Surrogate-model predictions

According to ML-estimated r²SCAN+rVV10, Cmcm TiSi2(021) on R-3c LaAlO3(11-20) (remark: this method failed a lab check: work of separation) has a work of separation per unit area of 1.4 J/m^2. At the ML-estimated r²SCAN+rVV10 level, Mo2N(101) (I41/amd) covered by Pd2B(101) (Pnnm) shows a work of separation per unit area of 4.2 J/m^2. According to ML-estimated r²SCAN+rVV10, I4/mcm Mo5Si3(110) on Cmcm ScSi(001) has a work of separation per unit area of 3 J/m^2. At the ML-estimated r²SCAN+rVV10 level, Mo3Ga(111) (Pm-3n) covered by Al(110) (Fm-3m) shows a work of separation per unit area of 4 J/m^2.